1L-PdSe2/TaS2
functional: ML-r2SCAN+rVV10
unrelaxed W_sep: 0.3 J m-2

1L-antimonene/Td-WTe2
functional: ML-r2SCAN+rVV10
unrelaxed W_sep: 0.2 J m-2

monolayer MoSi2N4 on NiSi2(110)
functional: ML-r2SCAN+rVV10
unrelaxed W_sep: 0.3 J m-2

1L-SnS/Rh(110)
functional: ML-r2SCAN+rVV10
unrelaxed W_sep: 3.7 J m-2